# Values estimated by a neural network for possibly hypothetical materials

1. amorphous Mg48Ta32Si20 oxide: ML-r2SCAN with HSE06's shift (remark: a learned potential made the glass; this method failed a lab check) estimated optical band gap Eg from the Tauc plot 5.16 eV
2. amorphous Si78Ba22 oxide: ML-r2SCAN with HSE06's shift (remark: a learned potential made the glass; this method failed a lab check) estimated optical band gap Eg from the Tauc plot 6.37 eV
3. amorphous Al22.7Si10.6Y4.5O62.1: ML-r2SCAN with HSE06's shift (remark: a learned potential made the glass; this method failed a lab check) estimated optical band gap Eg from the Tauc plot 6.19 eV
4. amorphous InSiSeS (atomic ratio In:Si:Se:S = 42:20:6:32): ML-r2SCAN with HSE06's shift (remark: a learned potential made the glass; this method failed a lab check) estimated optical band gap Eg from the Tauc plot 0.81 eV